1. Zn3Cu4Te8Au9 (R-3m, no. 166): ML-HSE06 estimated bandgap 0.00 eV
2. TiSc3Te2 (Fddd, no. 70), V_Te⁰, Te-rich: ML-r²SCAN formation energy E_f 4.00 eV
3. Si(111)/BaTe2(100) heterojunction: ML-r²SCAN+rVV10 with HSE06 band edges ΔEv (Si relative to BaTe2) -0.25 eV
4. Ni13Sc3B2 (P41, no. 76): ML-r²SCAN estimated bandgap 0.00 eV
5. rock salt-type CaO(110) covered by W(110): ML-r²SCAN+rVV10 (remark: this method failed a lab check) separation work 1.92 J/m2
6. Be6SiO8 (I-42m, no. 121), (1 1 0)-oriented surface: ML-r²SCAN IP 7.40 eV
7. TaSn20Se42 (P-3, no. 147): ML-r²SCAN+rVV10 bulk modulus B 29.8 GPa
8. CoCa6O7 (R-3, no. 148): ML-r²SCAN, quasi-harmonic to first order r²SCAN orientation-averaged coefficient of linear thermal expansion at 300 K 13.1 ppm/°C